Estimated by a model fitted to DFT

{"formula": "I4̄2m Cu₂HgSiTe₄(001)/F4̄3m HfPdSn(100) interface", "xc": "surrogate r²SCAN+rVV10", "work of interfacial separation [J m-2]": 1.85}
{"formula": "P6₃/mmc NiSb(101̄1)/Fm3̄m YSb(100) interface", "xc": "surrogate r²SCAN+rVV10", "work of interfacial separation [J m-2]": 1.58}